TaNb5As2N4 (C2/m) by ML-r2SCAN meta-GGA → K_0 242 GPa
RbAc2CuS4 (Cmcm) by ML-HSE06 hybrid DFT → estimated E_g 2.20 eV
LuBiCl6(100) (C2), from the bulk band edges by ML-HSE06 hybrid DFT → VBM depth below vacuum 8.45 eV
Ag2SnTe2 (C2/c) by ML-r2SCAN+rVV10 → hole mass 0.255 mₑ
Na4ScHg2Te2Br7 (Cmc21) by ML-r2SCAN+rVV10 → estimated E_g 2.22 eV
FrBi2IO6 (P42) by ML-G0W0 with spin-orbit coupling → estimated E_g 3.49 eV
CsSmCdS3 (Cmcm) by ML-r2SCAN and r2SCAN+rVV10 → static ε_r 11.1
La5Si2Te2 (Cmce), lanthanum vacancy hopping, path: the easiest by ML-r2SCAN on a learned potential's paths → migration energy 1.14 eV